Estimates, from a fitted model

Columns: ML-estimated bandgap [eV]; ML-estimated linear thermal expansion coefficient [10⁻⁶/K]; ML-estimated polycrystalline bulk modulus [gigapascals]; ML-estimated thermal conductivity [W/(m K)]
Si4P4Ru0.95Nb0.05: 1.83, 6.5, 121, 9.9
TeCl: 1.74, 31, 15.5, 1.14
Sr2Cd0.9Zn0.1As2 (Cmc21): 1.19, 15, 46.9, 1.11
Rb2TeF6: 5.00, 35, 19.2, 0.81
BiI0.14Br0.86 (C2/m): 0.28, 27, 20.3, 0.59
Cd3AsS4Cl: 2.57, 14, 38.0, 0.83
Ag2SnHgS4: 1.38, 4.6, 49.3, 0.72
Pr2SnSe5: 0.84, 14, 68, 0.95
Cu2CdCoS4: 1.23, 9, 76, 3.21
MnAg2O2: 1.36, 13, 105, 6.3
Rb0.03Cs0.97Br: 7.06, 48, 15.7, 0.79
Zn0.98Cd0.02Se: 2.63, 7.8, 63, 9.5
Tb2SrNiO5: 2.44, 11, 140, 2.45
La4GaSbS9: 2.27, 12, 56, 0.85
V2Cu1.5Ba1.5O8: 1.88, 10, 59, 1.98
Zn0.88Co0.22Ga1.8Ge0.1O4: 3.83, 8, 191, 5.2